ML-r²SCAN predicts that orthorhombic Y2Ni8P (Amm2) has a bulk resistivity at room temperature of 31.2 micro-ohm cm.